# Properties predicted by machine learning for possibly hypothetical materials (not calculations)

La2Ni2PAs (R-3m) was studied in ML-r²SCAN, where its elastic anisotropy (universal index) equals 0.32. Sc3PO3 (C2/m) was studied in ML-r²SCAN, where its elastic anisotropy (universal index) equals 1.21.